Estimated by a model fitted to DFT

Task: estimate the estimated HSE06 result for the F_i defect paired with the Be-on-Al substitution at nearest-neighbour distance in alpha-Al2O3 [R-3c].
Answer: fixed-charge binding energy (q = -1) 0.62 eV

Task: estimate the ML-HSE06 result for Be in place of one Si atom paired with a Mn interstitial in 4H-SiC.
Answer: fixed-charge binding energy (q = -1) 2.4 eV

Q: What does estimated HSE06 give for the nearest-neighbour configuration of Sc on the Si sublattice and the Co_i defect in Si-I?
A: The charge-conserving binding energy for Sc_Si(-1) + Co_i(+1) → Sc_Si–Co_i(0) is 0.8 eV.

Q: What does estimated HSE06 give for the O_N-Y_Al complex in wurtzite AlN?
A: The neutral binding energy is 0.92 eV.

Task: estimate the ML-estimated HSE06 result for substitutional F on the O site paired with the Lu_In substitutional defect at nearest-neighbour distance in bixbyite In2O3.
Answer: binding energy when E_F lies at mid-gap 0.06 eV

Task: estimate the ML-estimated HSE06 result for P on the Ga sublattice as a nearest neighbour of S substituting for N in wurtzite GaN.
Answer: binding energy (attraction positive) for P_Ga(+2) + S_N(+1) → P_Ga–S_N(+3) -1.3 eV

Q: What does ML-HSE06 give for a complex of Te at an O site and Zr at a Hf site in polar orthorhombic HfO2?
A: The Fermi-level-dependent binding energy at the conduction band's bottom is -1.09 eV.